Estimates for ideal, clean interfaces

## hexagonal Sc₅Ge₃(101̄1)/Co2Si-type Ni₂Ge(101) junction
estimated r²SCAN+rVV10 results
W_sep: 2.92 J/m²

## NaCl-type HoN(100)/trigonal La₂O₂S(0001) junction
estimated r²SCAN+rVV10 results
W_sep: 1.01 J/m²

## FeSi-type PdGa(110)/cubic BaSe(100) junction
estimated r²SCAN+rVV10 results
remark: this method failed a lab check: work of separation
W_sep: 0.9 J/m²

## tetragonal CoPt(001)/t-HfO₂(100) junction
estimated r²SCAN+rVV10 results
remark: this method failed a lab check: work of separation
W_sep: 1.83 J/m²